{"compound": "trigonal Rh₆Ru₂FeMn₃Ta₆", "space_group": "P3̄m1", "method": "ML-r2SCAN", "estimated band gap [eV]": 0.0}
{"compound": "film of Ag(111) on ZnTiO₃(0001)", "method": "ML-r²SCAN+rVV10 with HSE06 band edges", "ΦBn [eV]": 2.2}
{"compound": "monoclinic Sr₃Ge₂O₇", "space_group": "P2₁/c", "method": "ML-r2SCAN", "static relative permittivity": 10}
{"compound": "monoclinic Mo₂NiV₂MgO₁₃", "space_group": "C2/m", "method": "ML-HSE06", "electronic part of the relative permittivity (εel)": 3.7}
{"compound": "orthorhombic Pt₂Ni₂USc₂Li", "space_group": "Immm", "method": "ML-r2SCAN", "estimated band gap [eV]": 0.0}
{"compound": "rhombohedral MoS₂", "space_group": "R3m", "system": "iron substitutional on sulfur (Fe_S)", "method": "ML-r²SCAN+rVV10 with HSE06 band edges", "remark": "further charges may be stable", "(-/0) thermodynamic transition level above the valence band edge [eV]": 0.7}
{"compound": "PtSb on GaN(000-1)", "method": "ML-r2SCAN", "energy per unit interface area [J/m2]": 1.5}
{"compound": "tetragonal In₂IrNi", "space_group": "P4/mmm", "system": "(112) slab", "method": "ML-r2SCAN", "work function [eV]": 4.5}
{"compound": "orthorhombic Al₆Ca₅O₁₄", "space_group": "Cmc2₁", "system": "at T = 300 K", "method": "ML-r2SCAN", "lattice thermal conductivity without isotope scattering [W/mK]": 2.8}
{"compound": "Sr9ZnSi12Sb2P18", "space_group": "Imm2", "method": "ML-r²SCAN+rVV10, quasi-harmonic to first order", "r2SCAN-calculated average linear thermal expansivity at room temperature [×10⁻⁶ K⁻¹]": 11}
{"compound": "YOF(0001)/rhombohedral LaAlO₃(011̄2)", "method": "ML-r²SCAN+rVV10 with HSE06 band edges", "VBO (YOF − LaAlO₃) [eV]": -1.7}
{"compound": "Y₂BiO₂(001)/Nd₂O₂Te(103)", "method": "ML-r²SCAN+rVV10", "remark": "this method failed a lab check", "separation work [J/m2]": 1.5}